Surrogate-model predictions

ML-predicted HSE06 run on HfO2 [Pca21], Cu in place of one Hf atom paired with interstitial Mn finished: binding energy in the neutral charge state = 6.32 eV
estimated DFT-HSE06 run on wurtzite aluminium nitride, germanium replacing aluminum adjacent to a vanadium interstitial defect finished: binding energy (positive if they attract) (Ge_Al(0) + vanadium_i(0) → Ge_Al–vanadium_i(0)) = 1.8 eV
surrogate r2SCAN run on BN [F-43m], Br on interstitial sites carrying total charge -1, zinc-blende finished: energy barrier for diffusion (excluding formation) = 2.43 eV
estimated r2SCAN run on Si3N4 [P63/m], Ge atom at an interstitial site, q = +1, β-phase finished: kinetic barrier to long-range diffusion = 0.17 eV